Surrogate-model predictions

{"formula": "IrO2 (100)/NaI (110) interface", "xc": "ML-r2SCAN+rVV10", "remark": "this method failed a lab check: work of separation", "work of separation [J m-2]": 1.15}
{"formula": "Ba2ZnAs2 (110)/LiC (112) interface", "xc": "ML-r2SCAN+rVV10", "work of separation [J m-2]": 0.6}
{"formula": "LaB6 (111)/HfTe2 (0001) interface", "xc": "ML-r2SCAN+rVV10", "work of separation [J m-2]": 0.52}
{"formula": "wurtzite CuI (10-10)/InP (111)B interface", "xc": "ML-r2SCAN+rVV10", "work of separation [J m-2]": 0.52}
{"formula": "rhombohedral LaAlO3 (01-12)/CdO (100) interface", "xc": "ML-r2SCAN+rVV10", "work of separation [J m-2]": 0.93}
{"formula": "Pb (111)/As2Te3 (001) interface", "xc": "ML-r2SCAN+rVV10", "remark": "this method failed a lab check: work of separation", "work of separation [J m-2]": 0.5}
{"formula": "Zr2Se (100)/HfGe2 (010) interface", "xc": "ML-r2SCAN+rVV10", "work of separation [J m-2]": 2.4}
{"formula": "LiGaO2 (010) (β-NaFeO2 type) with a Co (0001) overlayer", "xc": "ML-r2SCAN+rVV10", "remark": "this method failed a lab check: a work of adhesion's change between two substrates", "work of separation [J m-2]": 1.67}
{"formula": "hexagonal GaN (11-20)/RbLaO2 (10-14) interface", "xc": "ML-r2SCAN+rVV10", "work of separation [J m-2]": 1.54}
{"formula": "P63/mmc Zr(10-11) on Pnma ThSe2(101)", "xc": "ML-r2SCAN+rVV10", "remark": "this method failed a lab check: work of separation", "work of separation [J m-2]": 1.88}
{"formula": "CuAl (001)/Ag (111) interface", "xc": "ML-r2SCAN+rVV10", "work of separation [J m-2]": 2.22}
{"formula": "Co2MnSi (110)/ScRh3 (100) interface", "xc": "ML-r2SCAN+rVV10", "work of separation [J m-2]": 4.5}
{"formula": "TiAl-terminated Ti3AlN (001) (antiperovskite type) with a Na (110) overlayer", "xc": "ML-r2SCAN+rVV10", "remark": "this method has passed no lab check, and failed one on pairs that react", "work of separation [J m-2]": 1.04}
{"formula": "Pm-3m HfRu(100) on P63/mmc Dy(0001)", "xc": "ML-r2SCAN+rVV10", "work of separation [J m-2]": 4.11}
{"formula": "Nb5B6 (010)/Ru (0001) interface", "xc": "ML-r2SCAN+rVV10", "work of separation [J m-2]": 5.09}
{"formula": "Fm-3m DyH2(111) on Fm-3m NiSi2(110)", "xc": "ML-r2SCAN+rVV10", "work of separation [J m-2]": 2.05}
{"formula": "R-3m MoB2(10-11) on Pm-3m LaPd3(100)", "xc": "ML-r2SCAN+rVV10", "work of separation [J m-2]": 3.64}
{"formula": "ZrTe (10-10)/Sn (101) interface", "xc": "ML-r2SCAN+rVV10", "work of separation [J m-2]": 0.53}
{"formula": "PtGe2 (101)/TiC (100) interface", "xc": "ML-r2SCAN+rVV10", "work of separation [J m-2]": 1.78}
{"formula": "Pd (110)/SrAgP (10-12) interface", "xc": "ML-r2SCAN+rVV10", "remark": "this method failed a lab check: work of separation", "work of separation [J m-2]": 2.66}
{"formula": "I-4 Zr3Te(100) on Pm-3m ThTe(110)", "xc": "ML-r2SCAN+rVV10", "work of separation [J m-2]": 2.02}
{"formula": "C2/m TaAs2(10-1) on P-3m1 PtTe2(0001)", "xc": "ML-r2SCAN+rVV10", "work of separation [J m-2]": 0.51}
{"formula": "Sc3InN (111)/RbLaO2 (0001) interface", "xc": "ML-r2SCAN+rVV10", "remark": "this method failed a lab check: work of separation", "work of separation [J m-2]": 0.41}
{"formula": "Pr (0001)/Ti4O5 (101) interface", "xc": "ML-r2SCAN+rVV10", "work of separation [J m-2]": 2.94}
{"formula": "Nb2AlC (0001)/Fe4N (100) interface", "xc": "ML-r2SCAN+rVV10", "work of separation [J m-2]": 5}
{"formula": "Pd3Sn (111)/Pd3Te2 (021) interface", "xc": "ML-r2SCAN+rVV10", "work of separation [J m-2]": 2.12}
{"formula": "Fm-3m ZrB12(100) on P63/mmc Tb(0001)", "xc": "ML-r2SCAN+rVV10", "work of separation [J m-2]": 4.19}
{"formula": "ScB2 (10-11)/Ni3S2 (10-11) interface", "xc": "ML-r2SCAN+rVV10", "work of separation [J m-2]": 2.47}
{"formula": "Fm-3m Pd(111) on F-43m Li2AgSb(110)", "xc": "ML-r2SCAN+rVV10", "remark": "this method failed a lab check: work of separation", "work of separation [J m-2]": 2.59}
{"formula": "P63/mmc Dy(10-11) on C2221 Y3TaO7(110)", "xc": "ML-r2SCAN+rVV10", "remark": "this method failed a lab check: work of separation", "work of separation [J m-2]": 2.13}
{"formula": "MgSb2O6 (100)/Te2SO7 (010) interface", "xc": "ML-r2SCAN+rVV10", "work of separation [J m-2]": 0.34}
{"formula": "Pm-3m YZn(100) on Immm K2PtS2(011)", "xc": "ML-r2SCAN+rVV10", "remark": "this method failed a lab check: work of separation", "work of separation [J m-2]": 0.98}